Estimates for ideal, clean interfaces

Calculations on a film of Co$_2$AlSi$_2$(0001) [P-3m1] on Nb$_3$Te(110) [Pm-3n] with estimated r2SCAN+rVV10 yield a work of interfacial separation of 4.54 J m⁻².
Calculations on Pmmn Ag3Sn(001) on Fm-3m TaC(100) with estimated r2SCAN+rVV10 yield a work of interfacial separation of 1.44 J m⁻².
With estimated r2SCAN+rVV10, we obtain for Cmcm ZrSi2(021) on R-3m Ge4As2Te7(0001) (remark: this method failed a lab check: work of separation) a work of interfacial separation of 0.71 J m⁻².
With estimated r2SCAN+rVV10, we obtain for a film of ScPt$_3$(100) [Pm-3m] on Mo(111) [Im-3m] a work of interfacial separation of 4.51 J m⁻².
With estimated r2SCAN+rVV10, we obtain for a film of ZrSe$_3$(001) [P2$_1$/m] on CuAlS$_2$(101) [I-42d] a work of interfacial separation of 0.29 J m⁻².
With estimated r2SCAN+rVV10, we obtain for Pm-3m LaMg(110) on Pm-3m TbMg(110) a work of interfacial separation of 1.78 J m⁻².
With estimated r2SCAN+rVV10, we obtain for a film of FePt(101) [P4/mmm] on RbCl(110) [Fm-3m] (remark: this method failed a lab check: work of separation) a work of interfacial separation of 0.47 J m⁻².
With estimated r2SCAN+rVV10, we obtain for a film of PtSi(011) [Pnma] on Ti$_5$Te$_4$(110) [I4/m] a work of interfacial separation of 1.09 J m⁻².
Calculations on Im-3m Ta(110) on R-3m CuInO2(01-12) with estimated r2SCAN+rVV10 (remark: this method failed a lab check: work of separation) yield a work of interfacial separation of 2.8 J m⁻².
Calculations on a film of Zr$_9$S$_2$(001) [I4$_1$/amd] on SrSe(100) [Fm-3m] with estimated r2SCAN+rVV10 (remark: this method failed a lab check: work of separation) yield a work of interfacial separation of 1.08 J m⁻².
With estimated r2SCAN+rVV10, we obtain for a film of BaO(100) [Fm-3m] on Bi$_2$O$_2$Te(101) [I4/mmm] a work of interfacial separation of 0.81 J m⁻².
With estimated r2SCAN+rVV10, we obtain for Pm-3m ScAl3(110) on Fm-3m Na2Se(110) (remark: this method failed a lab check: work of separation) a work of interfacial separation of 0.85 J m⁻².
With estimated r2SCAN+rVV10, we obtain for a film of Nb$_4$O$_5$(100) [P4$_2$/nmc] on LiZnN(110) [F-43m] (remark: this method failed a lab check: work of separation) a work of interfacial separation of 3.72 J m⁻².
Calculations on a film of NaCl(100) [Fm-3m] on Li$_2$Te(110) [Fm-3m] with estimated r2SCAN+rVV10 yield a work of interfacial separation of 0.23 J m⁻².
With estimated r2SCAN+rVV10, we obtain for a film of SnF$_3$(100) [Fm-3m] on RuTe$_2$(100) [Pa-3] a work of interfacial separation of 0.54 J m⁻².
Calculations on Pd(111) on a Ga$_2$O$_3$(11−20) (corundum structure) substrate with estimated r2SCAN+rVV10 (remark: this method failed a lab check: a work of adhesion's change between two substrates) yield a work of separation (WoS) of 1.49 J m⁻².
Calculations on P63/mmc Ru(10-10) on P4/mmm K2PdCl4(201) with estimated r2SCAN+rVV10 (remark: this method failed a lab check: work of separation) yield a work of interfacial separation of 0.78 J m⁻².
Calculations on a film of La$_3$TaO$_7$(001) [Cmcm] on AlGaAs$_2$(001) [P-4m2] [zincblende (100)] with estimated r2SCAN+rVV10 yield a work of interfacial separation of 1.28 J m⁻².
Calculations on Pt(001) on IrO2(101) (rutile structure) with estimated r2SCAN+rVV10 (remark: this method has passed no lab check, and failed one on pairs that react) yield a work of separation (WoS) of 2.58 J m⁻².
With estimated r2SCAN+rVV10, we obtain for Pnma IrSi(011) on P42/mnm TiO2(101) (remark: this method failed a lab check: work of separation) a work of interfacial separation of 1.41 J m⁻².
With estimated r2SCAN+rVV10, we obtain for a film of Mo$_2$GaC(10-12) [P6$_3$/mmc] on Zr(10-10) [P6$_3$/mmc] a work of interfacial separation of 4.46 J m⁻².
Calculations on a film of Be(0001) [P6$_3$/mmc] on CuPN$_2$(110) [I-42d] with estimated r2SCAN+rVV10 (remark: this method failed a lab check: work of separation) yield a work of interfacial separation of 3.07 J m⁻².
With estimated r2SCAN+rVV10, we obtain for a film of CdS(100) [F-43m] on Ba$_2$PdF$_6$(100) [Cmce] a work of interfacial separation of 0.72 J m⁻².
With estimated r2SCAN+rVV10, we obtain for a film of MoN(10-10) [P6$_3$mc] on IrP$_3$(100) [Im-3] (remark: this method failed a lab check: work of separation) a work of interfacial separation of 2.56 J m⁻².
With estimated r2SCAN+rVV10, we obtain for a film of YbIn(111) [Pm-3m] on BeO(10-10) [P6$_3$mc] (remark: this method failed a lab check: work of separation) a work of interfacial separation of 1.25 J m⁻².
Calculations on a film of PtAl(110) [P2$_1$3] on ZrO$_2$(100) [Pca2$_1$] with estimated r2SCAN+rVV10 (remark: this method failed a lab check: work of separation) yield a work of interfacial separation of 1.6 J m⁻².
Calculations on Fm-3m Au(100) on P63/mmc BaAgP(10-12) with estimated r2SCAN+rVV10 (remark: this method failed a lab check: work of separation) yield a work of interfacial separation of 1.82 J m⁻².
With estimated r2SCAN+rVV10, we obtain for a film of V$_3$Sb(110) [Pm-3n] on BaHfN$_2$(001) [P4/nmm] (remark: this method failed a lab check: work of separation) a work of interfacial separation of 2.58 J m⁻².
With estimated r2SCAN+rVV10, we obtain for a film of Mo$_3$Ge(100) [Pm-3n] on Nb$_{21}$S$_8$(100) [I4/m] a work of interfacial separation of 3.78 J m⁻².
With estimated r2SCAN+rVV10, we obtain for a film of YB$_6$(110) [Pm-3m] on TaNi$_2$(001) [I4/mmm] a work of interfacial separation of 3.95 J m⁻².
With estimated r2SCAN+rVV10, we obtain for Fd-3m LiGa(111) on P-3m1 SrMg2As2(0001) (remark: this method failed a lab check: work of separation) a work of interfacial separation of 1.27 J m⁻².
Calculations on R-3 BaSnF6(01-12)/Pm-3m ScF3(110) with estimated r2SCAN+rVV10 yield a work of interfacial separation of 0.9 J m⁻².